Values estimated by a neural network for possibly hypothetical materials (not calculations):

amorphous 67SiO2-28.3ZrO2-4.7Y2O3 (mol%)
functional: ML-r2SCAN
remark: a learned potential made the glass
low-frequency dielectric constant: 8

a-Hf0.87Al0.07Mg0.06O1.203N0.468
functional: ML-r2SCAN
remark: a learned potential made the glass
low-frequency dielectric constant: 21

a-Ge52Se20Te28
functional: ML-r2SCAN
remark: a learned potential made the glass
low-frequency dielectric constant: 28

amorphous 74SiO2·26SnO2
functional: ML-r2SCAN
remark: a learned potential made the glass
low-frequency dielectric constant: 5.5

amorphous 85SiO2-15WO3 (mol%)
functional: ML-r2SCAN
remark: a learned potential made the glass
low-frequency dielectric constant: 4.5

a-La0.69Y0.14Ga0.11Si0.06O1.291N0.16
functional: ML-r2SCAN
remark: a learned potential made the glass
low-frequency dielectric constant: 24

amorphous Sn11Se89
functional: ML-r2SCAN
remark: a learned potential made the glass
low-frequency dielectric constant: 9

amorphous Al92Si8 oxynitride with 30% N
functional: ML-r2SCAN
remark: a learned potential made the glass
low-frequency dielectric constant: 9